Machine-learning estimates, not calculations

ML-estimated HSE06 predicts that B on Hf's site next to In on Hf's site in monoclinic HfO2 has a reaction energy gain for B_Hf(-1) + In_Hf(-1) → B_Hf–In_Hf(-2) of 0.12 eV.
ML-predicted HSE06 predicts that the nearest-neighbour configuration of the Cl_C substitutional defect and Al occupying one Si site in 4H-SiC has a reaction energy gain for Al_Si(-1) + Cl_C(+2) → Al_Si–Cl_C(+1) of 1.66 eV.